Predictions of a model fitted to DFT for real and hypothetical materials (not simulated directly).

At the ML-r2SCAN+rVV10 level, the Ni(100)/1L-ZrS$_3$ junction shows a rigid work of separation of 3.82 J m-2.
At the ML-r2SCAN with HSE06's shift level, non-crystalline La$_{0.52}$Nb$_{0.39}$Zr$_{0.09}$O$_x$ (remark: a learned potential made the glass; this method failed a lab check) shows an estimated Tauc gap energy E$_T$ of 4.69 eV.